Surrogate-model predictions

A15 Nb3Te(110) on a rhombohedral LaAlO3(11-20) substrate by ML-predicted r2SCAN+rVV10 (remark: this method failed a lab check: work of separation) -> work per unit area to separate the interface into two free surfaces 2.29 J m-2